Approximate values: calculated results with some random noise added.

Going by approximate PBE0, the (5+/4+) thermodynamic transition level above the valence band edge for the C–F complex (C_O–F_O) in m-HfO2 (remark: C_O–F_O(+5) may not be converged) should be about 2.56 eV.
As for the In–In complex (In_Ge–In_Ge) in Ge, the complex binding energy (> 0 is attractive) for In_Ge^{-} + In_Ge^{-} → (In_Ge–In_Ge)^{2-} with approximate HSE06 comes out at about -0.8 eV.
Turning to the Ga–La complex (Ga_Hf–La_Zr) in ordered Hf0.5Zr0.5O2 (Pc, No. 7, alloy in an ordered configuration) (remark: some electrons of Ga_Hf–La_Zr(-4) may be the host's own; the host may rearrange around Ga_Hf–La_Zr(-4)), the approximate HSE06 metastable (3-/4-) thermodynamic transition level above the valence band edge amounts to about 5.41 eV.
In the case of a vertical GeSe/SnS2 heterostructure of monolayers (remark: unreliable, as it has next to no gap), the conduction band lineup (GeSe measured from SnS2) from approximate r²SCAN+rVV10 with HSE06 band edges is 1.25 eV.
When the Hf–Si complex (Hf_Al–Si_Al) in theta-Al2O3 is treated with approximate HSE06, the metastable (2+/+) thermodynamic transition level above the valence band edge is about 5.28 eV.
Estimated complex binding energy (> 0 is attractive) for neutral pair from neutral constituents for the vacancy–vacancy complex (v_In–v_O) in GaInO4Zn (P2/m, No. 10, alloy in an ordered configuration) (remark: the host may rearrange around v_In(0)) (approximate HSE06): about 4.42 eV.
For the complex binding energy (> 0 is attractive) for neutral pair from neutral constituents of Fe on Ga's site next to In on Ga's site in beta-Ga2O3 (C2/m), approximate HSE06 yields about -0.04 eV.
Q: What is the approximate HSE06 (0/-) thermodynamic transition level below the conduction band edge for the Hf–vacancy complex (Hf_Y–v_O) in cubic O3Y2 (Ia-3, No. 206)? A: -0.1 eV.
Next is the N–vacancy complex (N_O–v_O) in ordered Hf0.5Zr0.5O2 (Pc, No. 7, alloy in an ordered configuration) (remark: a level of N_O–v_O may be missing), where approximate HSE06 puts the (+/0) thermodynamic transition level below the conduction band edge at 1.37 eV.
